Task: estimate the ML-r2SCAN with hybrid band edges result for a-Si0.8Ru0.2O2 on a SiGe substrate (remark: a learned potential made the glass; this method failed a lab check).
Answer: electron barrier height 2.10 eV

Q: What does ML-r2SCAN with hybrid band edges give for a-Sc0.6Mg0.4O1.3 on a 4H-SiC substrate (remark: a learned potential made the glass; this method failed a lab check)?
A: The electron barrier height is 0.56 eV.

Task: estimate the ML-r2SCAN with hybrid band edges result for a-Al0.6As0.4O1.5 on a GaN substrate (remark: a learned potential made the glass; this method failed a lab check).
Answer: electron barrier height 2.29 eV

Task: estimate the ML-r2SCAN with hybrid band edges result for a-Be0.9Ge0.1O1.1 on a 1L WSe2 substrate (remark: a learned potential made the glass; this method failed a lab check).
Answer: electron barrier height 2.31 eV

Q: What does ML-r2SCAN with hybrid band edges give for a-HfGeO4 on an InAs substrate (remark: a learned potential made the glass; this method failed a lab check)?
A: The electron barrier height is 2.93 eV.

Task: estimate the ML-r2SCAN with hybrid band edges result for a-SnO2 on a GaSb substrate (remark: a learned potential made the glass; this method failed a lab check).
Answer: electron barrier height -0.96 eV

Q: What does ML-r2SCAN with hybrid band edges give for a-Tm0.9Be0.1O1.45 on a GaN substrate (remark: a learned potential made the glass; this method failed a lab check; 4f levels left out)?
A: The electron barrier height is 1.47 eV.

Q: What does ML-r2SCAN with hybrid band edges give for a-Tm0.9Mg0.1O1.45 on a 1L MoS2 substrate (remark: a learned potential made the glass; this method failed a lab check; 4f levels left out)?
A: The electron barrier height is 3.30 eV.

Q: What does ML-r2SCAN with hybrid band edges give for a-N0.9Hf0.1O2.45 on a SiGe substrate (remark: a learned potential made the glass; this method failed a lab check)?
A: The electron barrier height is 2.13 eV.

Task: estimate the ML-r2SCAN with hybrid band edges result for a-Al0.8Ho0.2O1.5 on a Ge substrate (remark: a learned potential made the glass; this method failed a lab check; 4f levels left out).
Answer: electron barrier height 2.83 eV

Task: estimate the ML-r2SCAN with hybrid band edges result for a-Hf0.6La0.4O1.54N0.17 on a 4H-SiC substrate (remark: a learned potential made the glass; this method failed a lab check).
Answer: electron barrier height 0.48 eV

Q: What does ML-r2SCAN with hybrid band edges give for amorphous Si0.8Ge0.2O1.22N0.52 on GaN (remark: a learned potential made the glass; this method failed a lab check)?
A: The electron barrier height is 2.63 eV.